Machine-learning estimates, not calculations

Compound	Symmetry	Case	Theory	Result
Al2O3	R-3c	interstitial N diffusion, corundum, charge -1	ML-predicted r2SCAN	diffusion barrier 1.75 eV
AlN	-	interstitial vanadium atom complexed with a S-on-N substitution	ML-estimated DFT-HSE06	pairing energy (p-type limit, EF = Ev, positive if bound) -1.57 eV